{"formula": "Al8Zr3Y", "sg": "#160", "xc": "ML-r2SCAN", "visible transmittance T_vis at a film thickness of 10 nm [%]": 16}
{"formula": "Nb4LaO6", "sg": "#123", "xc": "ML-r2SCAN", "visible transmittance T_vis at a film thickness of 10 nm [%]": 34}
{"formula": "AlZn2PtCa", "sg": "#44", "xc": "ML-r2SCAN", "visible transmittance T_vis at a film thickness of 10 nm [%]": 34}
{"formula": "Mn3Sr9Te4C4", "sg": "#164", "xc": "ML-r2SCAN", "visible transmittance T_vis at a film thickness of 10 nm [%]": 59}